1. Ti2Ga contact to ZnTe(001): ML-DFT-r2SCAN interfacial energy σ 0.62 J/m2
2. Y5Ge3 contact to AlN(10-10): ML-DFT-r2SCAN interfacial energy σ 1.42 J/m2
3. ScPt3 on InGaAs2(001): ML-DFT-r2SCAN interfacial energy σ 0.67 J/m2
4. AuSn contact to AlGaSb2(001): ML-DFT-r2SCAN interfacial energy σ 0.44 J/m2
5. LaNi3 on AlN(0001): ML-DFT-r2SCAN interfacial energy σ 1.36 J/m2
6. TiAl contact to 6H-SiC(000-1): ML-DFT-r2SCAN interfacial energy σ 0.66 J/m2
7. TiAl2 contact to diamond(001): ML-DFT-r2SCAN interfacial energy σ 3.42 J/m2
8. GdSi contact to 4H-SiC(0001): ML-DFT-r2SCAN interfacial energy σ 1.94 J/m2